ML estimates for real and hypothetical materials (not simulated directly):

According to ML-r²SCAN+rVV10, PdIr₃S₈ (R-3m) has a formation energy of -0.39 eV per atom.
At the ML-r²SCAN level, a neutral vacancy on the N sublattice in Y₃ScInN₃ (I4/mmm) (in the nitrogen-rich limit) shows a formation energy of 4.03 eV.
At the ML-r²SCAN level, Ca₃Pd₂Zn₂ (P321) shows an estimated energy band gap of 0.00 eV.
At the ML-r²SCAN+rVV10 level, Ag (001)/PbWO₄ (001) (remark: this method failed a lab check) shows an ideal work of separation (W_sep) of 0.57 J/m².
At the ML-r²SCAN+rVV10 level, double-layer Mg₃Si₄O₁₀(OH)₂ (remark: this method failed a lab check) shows an interfacial work of separation of 0.247 J/m².
According to ML-r²SCAN, amorphous Sr–Si–La–O (28.4 at.% Sr, 9.6 at.% Si, 5.7 at.% La and 56.2 at.% O) (remark: a learned potential made the glass) has a formation energy of -3.16 eV per atom.
According to ML-r²SCAN, the (001) surface of Au2Zn4Sn (P1) has a workfunction of 4.35 eV.
At the ML-HSE06 level, the (0001) surface of AlGaTeO6 (P312) (from the bulk band edges) shows an ionisation energy of 9.94 eV.